Properties predicted by machine learning

compound & symmetry & method & result \\
\hline
SrGdW2SeBrO11 & P21/c & ML-r2SCAN+U+rVV10 & predicted band gap 3.00 eV \\
Ga2ScBi & P4mm & ML-r2SCAN & formation energy -0.29 eV/atom \\